Surrogate-model predictions

* monoclinic HfO2 (P21/c), N on O's site next to interstitial Fe: ML-estimated DFT-HSE06 (remark: shallow levels aren't counted) (+5/+3) transition level above the valence band 0.76 eV
* gallium mononitride, yttrium–arsenic defect pair (Y_Ga–As_N): ML-DFT-HSE06 (remark: shallow levels aren't counted) (+4/+2) transition level above the valence band 0.02 eV
* elemental silicon, palladium–boron defect pair (Pd_Si–B_Si): ML-DFT-HSE06 (remark: shallow levels aren't counted) (+1/0) donor level above the valence band 0.31 eV
* monoclinic hafnium zirconate (Pc), manganese–sulfur defect pair (Mn_i–S_O), an ordered alloy: surrogate DFT-HSE06 (remark: shallow levels aren't counted) (+1/0) donor level above the valence band 3.74 eV